## AlP₃O₆ (I222)
ML-r2SCAN+U results
slope of Eg versus pressure: -69 meV/GPa

## NbCuSi₂S₇ (C2)
ML-DFT (r2SCAN) results
slope of Eg versus pressure: -20 meV/GPa

## Zr₅O₂N₄I₄ (Pmm2)
ML-r2SCAN+rVV10 results
slope of Eg versus pressure: -1 meV/GPa

## ZrMn₂F₈ (C2/m)
ML-r2SCAN+U results
slope of Eg versus pressure: -48 meV/GPa

## CsCuO2 (C2/m)
ML-DFT (r2SCAN) results
slope of Eg versus pressure: -6 meV/GPa

## GdPS₄ (I4₁/acd)
ML-DFT (r2SCAN) results
slope of Eg versus pressure: 46 meV/GPa

## CoMnSrF₆ (P3̄1c)
ML-r2SCAN+U results
slope of Eg versus pressure: -26 meV/GPa

## Mn₃GeS₇ (P1)
ML-r2SCAN+rVV10 results
slope of Eg versus pressure: -72 meV/GPa

## C₁₇H₁₈O₂ (P2₁)
ML-r2SCAN+rVV10 results
slope of Eg versus pressure: -92 meV/GPa

## Cu₂NaAsS₄ (I4̄2m)
ML-DFT (r2SCAN) results
slope of Eg versus pressure: 31 meV/GPa

## W₃Sc₂O₁₂ (I4̄3m)
ML-DFT (r2SCAN) results
slope of Eg versus pressure: 31 meV/GPa

## Bi₂ZnK₄ (C222₁)
ML-r2SCAN+rVV10 results
slope of Eg versus pressure: 129 meV/GPa

## YAgSrS₃ (P2₁/m)
ML-DFT (r2SCAN) results
slope of Eg versus pressure: -32 meV/GPa

## PtSrGeO₆ (P312)
ML-DFT (r2SCAN) results
slope of Eg versus pressure: -4 meV/GPa

## Sr3H5F (Cmcm)
ML-DFT (r2SCAN) results
slope of Eg versus pressure: -6 meV/GPa

## As₂SeS₂ (P2₁/c)
ML-r2SCAN+rVV10 results
slope of Eg versus pressure: -95 meV/GPa